Neural-network predictions for real and hypothetical materials:

Within ML-r²SCAN, Ge5 Zr1 in Cmmm is found to have a bulk modulus of 87 GPa.